Estimates from a network trained on simulations (not first-principles results):

Mg$_2$SnPoP$_4$ in P-1
functional: ML-r2SCAN+rVV10
phonon free energy at 600 K: -132 meV/atom

Ba$_2$FeSi$_2$O$_7$ in P-42$_1$m, at 300 K
functional: ML-r2SCAN+U
C$_V$: 1.95 MJ/(m³ K)

BeSiO$_3$ in Cmcm
functional: ML-r²SCAN
crystal binding energy relative to isolated atoms: 6.15 eV atom⁻¹

CsGaO2 in Ima2
functional: ML-r2SCAN shifted to the HSE06 gap
refractive index for 589 nm light polarised parallel to the c-axis: 1.77

RbAgPuSeS2 in P21/m
functional: ML-r2SCAN+rVV10
degree of spin polarization of the current: 93 %

C$_8$H$_{12}$Br$_3$Li$_5$Os in C2/c
functional: ML-r2SCAN+rVV10 shifted to the HSE06 gap
direct-transition absorption onset at α = 10 × 10⁴ cm⁻¹: 4.63 eV

K$_3$AcNp$_2$CdSe$_7$ in P2/c
functional: ML-r2SCAN+rVV10 shifted to the HSE06 gap
Δn at 589 nm: 0.45

Ba$_2$PdAg$_4$Ge$_3$ in P-4m2
functional: ML-r²SCAN
minimum Drude plasma frequency over polarization directions: 2.60 eV

PbSn in Immm
functional: ML-r2SCAN+rVV10
minimum Drude plasma frequency over polarization directions: 7.85 eV

Mg$_6$Si$_2$SnSe$_{12}$ in Pnma
functional: ML-r²SCAN
bulk modulus: 46 GPa

Ba$_2$PdGa$_4$Se$_3$ in P-4m2
functional: ML-r²SCAN
remark: probably metallic, and in good metals electrons carry most of the heat
κ$_{min}$: 0.484 W/(m·K)

Ba$_2$Mg$_7$F$_{18}$ in P-1
functional: ML-LDA
net spin moment: 0.000 Bohr magnetons per atom